These notes report only estimates from a machine-learned model of what the named methods would give, not calculations or measurements. Some random noise has been added.

Within estimated r²SCAN, the relaxed film-substrate work of separation for an overlayer of Mo (110) on Na2O (111) with Mg at 3.8 atoms per nm² at the buried interface (remark: not checked against measurements) comes to 1.36 J/m².
Estimated r²SCAN predicts the work of separation after relaxation for the Nb (110)/TiN (110) stack with S at a dose of 9.1e14 cm^-2 between the layers (remark: not checked against measurements) to be 2.0 J/m².
With estimated r²SCAN+rVV10, the interfacial work of separation (both surfaces relaxed, impurity retained by the one that binds it more strongly) for the Sn (100)/β-gallia-type Ga2O3 (100) interface after the addition of 2.4e14 F atoms per square centimetre (remark: this method failed a lab check: a work of adhesion's change between two substrates) is 0.28 J/m².
Note on the Au (111)/RuO2 (101) boundary decorated with 8.2e14 atoms/cm² of F (remark: this method has passed no lab check, and failed one on pairs that react): work of separation after relaxation with estimated r²SCAN+rVV10 is 1.3 J/m².
Our estimated r²SCAN+rVV10 estimate of the work of separation (relaxed separated slabs minus the joined interface, per unit area, with the impurity on its preferred side) for the W (110)-on-TiC (110) interface carrying F at a coverage of 1/4 ML (remark: this method has passed no lab check, and failed one on pairs that react) is 2.9 J/m².
For W2C (111) covered first with H at 8.2 atoms per nm² and then with Tl (0001) (remark: not checked against measurements), the film-substrate work of separation (including relaxation, with the impurity remaining on the surface where it is more stable) expected from estimated r²SCAN is 0.6 J/m².
If estimated r²SCAN+rVV10 is used for NbC (110) coated with Au (111), with Cl at a coverage of 0.69 ML at the boundary (remark: this method has passed no lab check, and failed one on pairs that react), the resulting relaxed separation energy per unit area is 0.59 J/m².
Property: separation energy per unit area (after relaxation, impurity kept on the side that minimizes the energy); system: Ni (001) in contact with baddeleyite-type ZrO2 (-111) across an interface containing 13.5 Cl atoms per square nanometre (remark: this method failed a lab check: a work of adhesion's change between two substrates); estimated r²SCAN+rVV10 value: 0.78 J/m².
Q: What is the estimated r²SCAN+rVV10 interfacial work of separation for the Ru (0001)/MoO2 (010) interface with 11.2 atoms of Cl per square nanometre (remark: this method has passed no lab check, and failed one on pairs that react)? A: 1.1 J/m².
For W2B (101) coated with Sb (0001), with 4.9 C atoms per square nanometre at the boundary (remark: not checked against measurements), we find the estimated r²SCAN relaxed work of separation (impurity left on the energetically preferred surface) to be 1.03 J/m².
The work of separation (relaxed separated slabs minus the joined interface, per unit area, with the impurity on its preferred side) for LiTaO3 (10-10) covered first with Mn at a coverage of 0.59 ML and then with V (110) (remark: this method failed a lab check: a work of adhesion's change between two substrates), according to estimated r²SCAN+rVV10, is 1.92 J/m².
For a layer of Cd (0001) on a substrate of YTaO4 (-111) with 9.4 atoms/nm² of C sandwiched between them (remark: this method failed a lab check: a work of adhesion's change between two substrates), the relaxed work of separation (cost per unit area of detaching the film, with the impurity on the more favourable face) at the estimated r²SCAN+rVV10 level of theory is about 0.24 J/m².
Here the relaxed separation work for the NiAl (110)/Li2O (110) interface after the addition of Cl impurities at 1.1e15 cm⁻² (remark: not checked against measurements) is given by estimated r²SCAN as 0.21 J/m².
The predicted interfacial work of separation (both surfaces relaxed, impurity retained by the one that binds it more strongly) for the Pt3Sn (111)/CaF2 (111) boundary decorated with S at an areal density of 7.9 nm^-2 (remark: this method failed a lab check: a work of adhesion's change between two substrates), using estimated r²SCAN+rVV10, is 0.31 J/m².
Our estimated r²SCAN estimate of the work of separation for the Cu (001)/Si2N2O (010) interface after the addition of 7.6e14 atoms/cm² of Cl (remark: not checked against measurements) is 0.02 J/m².
Next is TaB (111) covered first with P at 9.2 atoms per nm² and then with TiAl (101) (remark: not checked against measurements), where estimated r²SCAN puts the work of separation (relaxed separated slabs minus the joined interface, per unit area, with the impurity on its preferred side) at 1.96 J/m².
Density functional theory with estimated r²SCAN puts the interfacial work of separation (both surfaces relaxed, impurity retained by the one that binds it more strongly) for the Cd (0001)-on-B-terminated HfB2 (0001) interface carrying 3.9e14 atoms/cm² of O (remark: not checked against measurements) at about 0.8 J/m².
